Estimates for ideal, clean interfaces

Pm-3m Ni3Ge(110) on P42/nmc ZrO2(001) / surrogate r2SCAN+rVV10 (remark: this method failed a lab check: work of separation) / work of separation: 1.85 J m⁻²
cubic SrHg (111)/fcc Al (110) / surrogate r2SCAN+rVV10 / work of separation: 1.41 J m⁻²
PbFCl-type LaSF (001)/hexagonal InGaO3 (0001) / surrogate r2SCAN+rVV10 / work of separation: 0.88 J m⁻²
orthorhombic ScGe (010)/trigonal Ta2C (10-10) / surrogate r2SCAN+rVV10 / work of separation: 3.31 J m⁻²
hexagonal LaZn5 (10-10)/hexagonal MoN (10-11) / surrogate r2SCAN+rVV10 / work of separation: 2.69 J m⁻²
Y (0001) in contact with W5Si3 (101) / surrogate r2SCAN+rVV10 (remark: this method has passed no lab check, and failed one on pairs that react) / work of separation: 3.55 J m⁻²
P63/mcm Hf5Al3N(0001) on P-3m1 NiTe2(0001) / surrogate r2SCAN+rVV10 / work of separation: 2.27 J m⁻²
tetragonal Ba4As2O (110)/rhombohedral CuRhO2 (10-14) / surrogate r2SCAN+rVV10 / work of separation: 2.02 J m⁻²
I4/mmm TiH2(112) on F-43m GaN(100) / surrogate r2SCAN+rVV10 (remark: this method failed a lab check: work of separation) / work of separation: 3.42 J m⁻²
C2/m As2Te3(100) on R-3m Ba3V2O8(0001) / surrogate r2SCAN+rVV10 / work of separation: 0.25 J m⁻²
cubic LaH2 (111)/orthorhombic Ag2GeS3 (100) / surrogate r2SCAN+rVV10 (remark: this method failed a lab check: work of separation) / work of separation: 1.93 J m⁻²
hexagonal ScB2 (0001)/cubic HfRu (100) / surrogate r2SCAN+rVV10 / work of separation: 6.21 J m⁻²
fcc Cu (110)/tetragonal KN3 (100) / surrogate r2SCAN+rVV10 (remark: this method failed a lab check: work of separation) / work of separation: 0.71 J m⁻²
cubic ZrC (100)/hexagonal CuS (0001) / surrogate r2SCAN+rVV10 / work of separation: 1.96 J m⁻²
Ga (010) in contact with Si2N2O (110) / surrogate r2SCAN+rVV10 (remark: this method failed its lab check) / work of separation: 1.52 J m⁻²
cubic ZnS (110)/monoclinic BiVO4 (010) / surrogate r2SCAN+rVV10 / work of separation: 0.61 J m⁻²
trigonal Ti2O (0001)/cubic MgAg (100) / surrogate r2SCAN+rVV10 / work of separation: 2.88 J m⁻²
I4/m Ti5Se4(110) on R-3c Al2O3(01-12) / surrogate r2SCAN+rVV10 (remark: this method failed a lab check: work of separation) / work of separation: 0.88 J m⁻²
P-4m2 CdZnTe2(001) [zincblende (100)] on P-4m2 InGaSb2(100) [zincblende (110)] / surrogate r2SCAN+rVV10 / work of separation: 0.49 J m⁻²
Be (0001) in contact with Ta3N5 (011) / surrogate r2SCAN+rVV10 (remark: this method failed its lab check) / work of separation: 1.32 J m⁻²
orthorhombic SrCaGe (100)/orthorhombic FeSe2 (010) / surrogate r2SCAN+rVV10 / work of separation: 1.74 J m⁻²
TiN (001) in contact with corundum-structured In2O3 (11−20) / surrogate r2SCAN+rVV10 (remark: this method failed a lab check: a work of adhesion's change between two substrates) / work of separation: 1.92 J m⁻²
I4/mmm VNi3(001) on P4/mmm CoPt(001) / surrogate r2SCAN+rVV10 / work of separation: 5.26 J m⁻²
orthorhombic Sr3P4 (010)/cubic K2Se (110) / surrogate r2SCAN+rVV10 / work of separation: 0.68 J m⁻²